Surrogate-model predictions

tetragonal Mn2Au(110)/tetragonal Sn(101) interface by ML-predicted r2SCAN+rVV10 → interface separation energy 1.77 J/m2
rhombohedral SrSn2As2(0001)/monoclinic Ni3Sn4(001) interface by ML-predicted r2SCAN+rVV10 → interface separation energy 0.95 J/m2
Fm-3m HfB12(100) on Pnma Cd2GeAs4(001) by ML-predicted r2SCAN+rVV10 (remark: this method failed a lab check: work of separation) → interface separation energy 1.81 J/m2
Pt(001) on ScB2(10−11) (aluminium diboride structure) by ML-predicted r2SCAN+rVV10 (remark: this method has passed no lab check, and failed one on pairs that react) → work of interfacial separation per unit area 4.6 J/m2
Ru-terminated RuSi(111) with a Ca(001) overlayer by ML-predicted r2SCAN+rVV10 (remark: this method has passed no lab check, and failed one on pairs that react) → work of interfacial separation per unit area 2.76 J/m2
cubic MgAu(110)/monoclinic Pt5Se4(001) interface by ML-predicted r2SCAN+rVV10 → interface separation energy 1.77 J/m2
CeO2(110) with a Sr(111) overlayer by ML-predicted r2SCAN+rVV10 (remark: this method failed a lab check: a work of adhesion's change between two substrates) → work of interfacial separation per unit area 2.18 J/m2
rhombohedral B13C2(0001)/rhombohedral Y2C(0001) interface by ML-predicted r2SCAN+rVV10 → interface separation energy 3.74 J/m2
orthorhombic ZrTe5(010)/rhombohedral RbLuSe2(0001) interface by ML-predicted r2SCAN+rVV10 (remark: this method failed a lab check: work of separation) → interface separation energy 0.44 J/m2
I4/mmm TiH2(101) on I4/mmm ZrH2(101) by ML-predicted r2SCAN+rVV10 → interface separation energy 1.93 J/m2
orthorhombic CuTe(001)/orthorhombic SrCO3(101) interface by ML-predicted r2SCAN+rVV10 (remark: this method failed a lab check: work of separation) → interface separation energy 0.22 J/m2
trigonal TiTe2(0001)/orthorhombic CuSe2(001) interface by ML-predicted r2SCAN+rVV10 → interface separation energy 0.3 J/m2
orthorhombic PdGe(011)/face-centered cubic Al(111) interface by ML-predicted r2SCAN+rVV10 → interface separation energy 1.78 J/m2
hexagonal Ru2B3(10-10)/trigonal Ta2C(10-10) interface by ML-predicted r2SCAN+rVV10 → interface separation energy 6.32 J/m2
tetragonal PdS(001)/tetragonal Ba2ZrO4(001) interface by ML-predicted r2SCAN+rVV10 → interface separation energy 1.1 J/m2
L12 Ni3Si(110)/rhombohedral CaMgC2O6(10-11) interface by ML-predicted r2SCAN+rVV10 (remark: this method failed a lab check: work of separation) → interface separation energy 0.96 J/m2
cubic Pd3Sn(111)/hexagonal BaNiO3(10-10) interface by ML-predicted r2SCAN+rVV10 (remark: this method failed a lab check: work of separation) → interface separation energy 0.8 J/m2
hexagonal MoN(10-10)/tetragonal XeF2(101) interface by ML-predicted r2SCAN+rVV10 (remark: this method failed a lab check: work of separation) → interface separation energy 3.47 J/m2
trigonal Tm2O2S(0001)/distorted antiperovskite Ca3AsN(110) interface by ML-predicted r2SCAN+rVV10 → interface separation energy 1.17 J/m2
cubic NbO(110)/brownmillerite Ca2Al2O5(010) interface by ML-predicted r2SCAN+rVV10 (remark: this method failed a lab check: work of separation) → interface separation energy 1.75 J/m2
hexagonal ZnO(11-20)/cubic CuCl(110) interface by ML-predicted r2SCAN+rVV10 → interface separation energy 0.59 J/m2
rhombohedral PdCoO2(0001)/monoclinic ScTaO4(110) interface by ML-predicted r2SCAN+rVV10 (remark: this method failed a lab check: work of separation) → interface separation energy 1.82 J/m2
hexagonal MnAs(10-11)/cubic MgS(100) interface by ML-predicted r2SCAN+rVV10 (remark: this method failed a lab check: work of separation) → interface separation energy 0.54 J/m2
face-centered cubic Pb(100)/rhombohedral Pt3Te4(0001) interface by ML-predicted r2SCAN+rVV10 → interface separation energy 0.68 J/m2